At the ML-r2SCAN+rVV10 level, melt-quenched amorphous Ta0.72Bi0.23Ti0.05O2.24 (remark: a learned potential made the glass) shows a density ρ of 7.79 g/cc.
At the ML-r2SCAN+rVV10 with HSE06 band edges level, Ru(0001) on Ga2O3(010) (β-gallia structure) shows an electron Schottky barrier of 1.14 eV.
At the ML-r2SCAN+rVV10 level, an orthorhombic CaAg(111)/tetragonal Hg2GeSe4(001) stack (remark: this method failed a lab check) shows a work of separation W_sep of 1.79 J/m².
According to ML-r2SCAN+rVV10, InAgBaSiTe4 (C2, no. 5) has a hole effective mass m_h* of 0.47 m0.
At the ML-r2SCAN level, AlPt2Mg4Si (P-6m2, no. 187) shows an estimated energy band gap of 0.00 eV.
According to ML-r2SCAN, Hf4GeP7 (Pm, no. 6) has a formation energy from the elements of -0.95 eV atom⁻¹.
At the ML-HSE06+SOC level, Si0.25Ge0.75/Si0.875Ge0.125 on Ge(001) (remark: this method failed a lab check) shows a valence-band edge of Si0.25Ge0.75 above that of Si0.875Ge0.125 of 0.30 eV.
At the ML-r2SCAN+rVV10 with HSE06 band edges level, interstitial sodium in InCdPSe (R3m, no. 160) (under the most favorable growth conditions for the defect) (remark: further charges may be stable) shows a formation energy (E_F = E_g/2) of 0.23 eV.